Estimated by a model fitted to DFT

Na(100) on top of MgO(100) / estimated r2SCAN+rVV10 (remark: this method failed a lab check: work of separation) / interface separation energy 0.23 J/m^2
TbZn(110) on top of GaPO4(10-10) / estimated r2SCAN+rVV10 (remark: this method failed a lab check: work of separation) / interface separation energy 1.73 J/m^2
InF3(10-11) on top of TlSbTe2(0001) / estimated r2SCAN+rVV10 / interface separation energy 0.53 J/m^2
Zn(0001) on top of CaSe(100) / estimated r2SCAN+rVV10 (remark: this method failed a lab check: work of separation) / interface separation energy 0.62 J/m^2
Pm-3m Pd3Sn(100) on P-3m1 Ti2O(01-11) / estimated r2SCAN+rVV10 / interface separation energy 3.76 J/m^2
TiIr3(110) on top of CoSi2(111) / estimated r2SCAN+rVV10 / interface separation energy 4.5 J/m^2
Dy(0001) on top of KO(111) / estimated r2SCAN+rVV10 (remark: this method failed a lab check: work of separation) / interface separation energy 1.16 J/m^2
Zn(0001) on top of Co2Si(101) / estimated r2SCAN+rVV10 / interface separation energy 3.13 J/m^2
Cu(100) on top of Ba3SiO5(112) / estimated r2SCAN+rVV10 (remark: this method failed a lab check: work of separation) / interface separation energy 0.53 J/m^2
NdOBr(001) on top of KO(111) / estimated r2SCAN+rVV10 / interface separation energy 0.21 J/m^2
Gd2BiO2(001) on top of ThO2(110) / estimated r2SCAN+rVV10 (remark: this method failed a lab check: work of separation) / interface separation energy 1.97 J/m^2
HfH2(112) on top of CdAs2O6(10-12) / estimated r2SCAN+rVV10 (remark: this method failed a lab check: work of separation) / interface separation energy 2.76 J/m^2